## GaAs1−xPx (x = 0.4375)/In0.5Al0.125Ga0.375As0.5P0.5 heterostructure, pseudomorphic on GaAs(001)
ML-HSE06 with spin–orbit coupling results
remark: this method failed a lab check
electron barrier from the first layer into the second: -0.26 eV

## MnFeSm2O6 (No. 14)
ML-r2SCAN+U results
remark: without LO-TO splitting
top optical phonon: 636 cm⁻¹

## B-terminated scandium diboride (11−21) with a scandium trialuminide (111) overlayer
ML-r2SCAN+rVV10 results
remark: this method failed a lab check
work of separation: 3.20 J/m²

## ZnPtMo (No. 63)
ML-DFT (r2SCAN) results
resistivity at 300 K: 17.7 μΩ cm

## CrCaC (No. 129)
ML-DFT (r2SCAN) results
resistivity at 300 K: 26.6 μΩ cm

## Cu3Ca2SbO6 (No. 167), (10-11) slab, from the bulk band edges
ML-hybrid DFT (HSE06) results
ionization potential: 4.37 eV

## amorphous Cr63B28Nb9 oxide
ML-r2SCAN+rVV10 results
remark: a learned potential made the glass
Young's modulus: 44.4 GPa

## AlPdRbF6 (No. 1)
ML-hybrid DFT (HSE06) results
estimated band gap: 3.70 eV

## amorphous As67Al22Hf11 oxynitride with 12% N
ML-DFT (r2SCAN) results
remark: a learned potential made the glass
formation energy: -2.13 eV/atom

## rock-salt magnesium oxide (100) deposited on hexagonal BaAgP(10-10)
ML-r2SCAN+rVV10 results
remark: this method failed a lab check
work of separation: 0.43 J/m²

## Ce2SiI2 (No. 17)
ML-r2SCAN+rVV10 results
energy of formation: -1.25 eV per atom

## In0.4375Ga0.5625As0.1875P0.8125/AlAs0.5625P0.4375 on Al0.375Ga0.625P(110)
ML-HSE06 with spin–orbit coupling results
remark: this method failed a lab check
hole barrier from the first layer into the second: 0.54 eV